formula, functional, remark, interfacial work of separation [J/m^2]
stack of two HfSiTe monolayers, ML-r²SCAN+rVV10, this method failed a lab check, 0.442
stack of two SeO2 monolayers, ML-r²SCAN+rVV10, this method failed a lab check, 0.340
stack of two MnI2 monolayers, ML-r²SCAN+rVV10, this method failed a lab check, 0.198
stack of two FeI2 monolayers, ML-r²SCAN+rVV10, this method failed a lab check, 0.216